Calculated results with some random noise added

| Compound | Case | Functional | Remark | Pairing energy for (La_Hf–Sc_Hf)^•• from La_Hf^• + Sc_Hf^• (positive if bound) [eV] |
|---|---|---|---|---|
| ferroelectric orthorhombic HfO2 | complex formed by a substitutional La impurity at the Hf site and a substitutional Sc impurity at the Hf site (La_Hf–Sc_Hf) | approximate HSE06 | the host may rearrange around La_Hf–Sc_Hf(+2); the host may rearrange around La_Hf(+1); the host may rearrange around Sc_Hf(+1) | 1.02 |